crystal	symmetry	case	functional	net moment change per monovacancy (ΔM_vac) [Bohr magnetons]
KSnSe2	C2/c	neutral Sn vacancy	ML-DFT (r2SCAN)	-0.005